Here, Tl2SnSb0.1As1.9S6 has an ML-estimated Vickers hardness of 0.42 GPa. Here, HoMg4 has an ML-estimated Vickers hardness of 3.9 GPa.